## Zr<sub>9</sub>Co<sub>2</sub>Cu<sub>4</sub>Ir<sub>6</sub> in Fmmm
ML-r2SCAN results
imaginary part of the dielectric function at 633 nm: 22.9

## PbTc<sub>2</sub>I<sub>4</sub> in C2/m
ML-r2SCAN+rVV10 shifted to the HSE06 gap results
n<sub>c</sub>(589 nm): 3.52

## VI<sub>2</sub>·2H<sub>2</sub>O in P-1
ML-r2SCAN+U results
elastic modulus c<sub>11</sub>: 30 GPa

## MgWO4 in Cmcm, at 300 K
ML-r2SCAN results
percent of lattice heat conduction due to interband phonon tunneling: 3.7

## non-crystalline W–Zr–O–N (18.7 at.% W, 16.6 at.% Zr, 15.5 at.% O and 49.2 at.% N)
ML-r2SCAN with HSE06's shift results
remark: a learned potential made the glass; this method failed a lab check
n at 633 nm: 2.624

## AgTlWS<sub>4</sub> in P2<sub>1</sub>/m
ML-r2SCAN + SOC results
conduction band spin splitting parameter α<sub>c</sub>: 0.0000 eV Å

## K<sub>7</sub>Fe<sub>5</sub>Se<sub>10</sub> in C2/c
ML-r2SCAN+rVV10 results
hole DOS mass m<sub>dh</sub>: 11.9 m₀

## SrZrZn3 in Cmcm
ML-r2SCAN results
elastic modulus c<sub>66</sub>: 32.0 GPa

## Tl<sub>2</sub>Ti<sub>2</sub>O<sub>7</sub> in C2/c
ML-DD-r2SCANH with spin-orbit coupling results
difference between the lowest direct and fundamental band gaps (E<sub>dir</sub> − E<sub>g</sub>) in DD-r2SCANH: 0.042 eV

## ScNi<sub>8</sub> in P-6m2
ML-r2SCAN results
Debye temperature: 454 K

## BaGe2 in C2/m
ML-r2SCAN results
cohesion energy: 3.83 eV per atom

## YGa3(AlO3)4 in R32
ML-r2SCAN results
r²SCAN bandgap excluding SOC: 5.34 eV

## TlLaSnBr6 in P-31c
ML-r2SCAN+rVV10 shifted to the HSE06 gap results
estimated absorption onset relative to the band gap: 0.154 eV

## NiCo<sub>2</sub>SbO<sub>6</sub> in P1
ML-r2SCAN+U shifted to the HSE06 gap results
n(589 nm): 2.31

## SrLaTiCo<sub>2</sub> in I-4m2
ML-r2SCAN results
imaginary part of the dielectric function at 633 nm: 22.5

## BaZrTeO6 in P321, at 300 K
ML-r2SCAN results
100 × τ<sub>4ph</sub>⁻¹/τ<sub>total</sub>⁻¹ for heat-carrying modes: 5.74